# A fitted model's guesses for possibly hypothetical materials

## Ni3Bi on amorphous ZrO2
ML-r²SCAN results
remark: a learned potential made the glass; this method failed a lab check
WF_eff: 4.2 eV

## BaGeWO6 (No. 26)
ML-r2SCAN+rVV10 results
estimated energy gap: 3.0 eV

## Mg16OS15 (No. 217)
ML-PBEsol results
K_0: 60 GPa

## thallium tantalum selenide (No. 217), (110) slab, from the bulk band edges
ML-HSE06 results
ionization potential (IP): 5.5 eV

## Au(111)–single-layer TiS3 interface
ML-r2SCAN+rVV10 results
unrelaxed interfacial cleavage energy: 0.6 J/m²

## Ba2CrNbS6 (C2/m), S migration by the vacancy mechanism, charge: -2, path: the easiest
ML-HSE06 on a learned potential's paths results
diffusion barrier: 0.7 eV

## Ca3RhN3 (No. 63), neutral vacant N site (VN), nitrogen chemical potential at its upper limit
ML-r²SCAN results
formation energy E_f: 1.1 eV

## glassy (SiO2)0.51(HfO2)0.37(BaO)0.12
ML-r2SCAN+rVV10 results
remark: a learned potential made the glass
density: 5.1 g/cc

## niobium in gold at 450 K
ML-r²SCAN results
ΔG_seg (bulk → GB): -0.2 eV

## RbGa(NH2)4 (P4/n)
ML-r2SCAN+rVV10 results
conduction-band effective mass: 0.4 m0

## KNb(PO4)2 (No. 15)
ML-r²SCAN results
conduction-band effective mass: 2.6 m0

## SrEr2Nb2H2O8 (No. 2), (001) slab
ML-r²SCAN results
remark: 4f levels left out
ionization potential (IP): 5.3 eV

## Ba3Sc2P4 (No. 15)
ML-HSE06 with spin-orbit coupling results
estimated energy gap: 1.8 eV

## HgBeTe2 (No. 26)
ML-r²SCAN results
electronic dielectric constant: 9

## Sr3Ca3Hg2O8 (P63mc), (21-30) surface
ML-r²SCAN results
ionization potential (IP): 4.1 eV

## C2/m CuAl(11-2) on Cmc21 SrBi2Ta2O9(100)
ML-r2SCAN+rVV10 with HSE06 band edges results
remark: this method failed a lab check
barrier height Φ_Bn: 0.6 eV

## MnCo (No. 166), (02-21) slab
ML-r²SCAN results
work function φ: 4.2 eV

## RbNbB2O6 (No. 31), substitutional Ce on the Nb site (CeNb), in the growth limit that most favours this defect
ML-r2SCAN with HSE06 band edges results
remark: further charges may be stable
ΔH_f (E_F = E_VBM + E_g/2): 1.3 eV

## crystalline Nb3ZrN4 gate electrode on amorphous SiO2
ML-r²SCAN results
remark: a learned potential made the glass
work of separation with slabs frozen at the interface geometry: 0.7 J/m²

## InGeSbO6 (No. 150), diffusion of interstitial In, ion charge: 2, path: the easiest
ML-r2SCAN on a learned potential's paths results
diffusion barrier: 1.3 eV

## Mg2Ti2Nb (No. 139)
ML-SCAN results
estimated energy gap: 0.0 eV

## P4/mmm MnPt(001) on R-3m TlSbTe2(10-14)
ML-r2SCAN+rVV10 with HSE06 band edges results
remark: this method failed a lab check
barrier height Φ_Bn: -0.1 eV

## MgAl2SiN4 (P21)
ML-r2SCAN+rVV10 results
κ_L (avg., isotopically pure, 300 K, r2SCAN-BTE): 102 W/(m·K)

## Ca2LaZn2As4 (No. 12)
ML-r2SCAN+rVV10 results
shear modulus G: 30 GPa

## glassy (SnO2)0.61(WO3)0.28(GeO2)0.11
ML-r2SCAN+rVV10 results
remark: a learned potential made the glass
Young's modulus E: 84 GPa

## KYHf3CN4 (R-3m), (11-23) surface
ML-r²SCAN results
ionization potential (IP): 3.0 eV

## Sr(001) coating on Ta2C(01−11)
ML-r2SCAN+rVV10 results
remark: this method failed a lab check
work of interfacial separation per unit area: 1.6 J/m²

## CsCaSi2ClO9 (I41/a), at 300 K
ML-r²SCAN results
isotopically pure κ_ph: 1.5 W/(m·K)

## Ac2Cd3Hg5Ru9W9 (No. 57)
ML-r²SCAN results
plasma frequency ω_p: 2.7 eV

## Cu(111) coating on AlF3(01−12)
ML-r2SCAN+rVV10 with HSE06 band edges results
barrier height Φ_Bn: 2.0 eV

## amorphous Hf56Y28Zr16 oxide
ML-r²SCAN results
remark: a learned potential made the glass
zero-frequency dielectric constant: 20

## Fm-3m TiC(100) on Fm-3m LiI(100)
ML-r2SCAN+rVV10 with HSE06 band edges results
remark: this method failed a lab check
barrier height Φ_Bn: 3.4 eV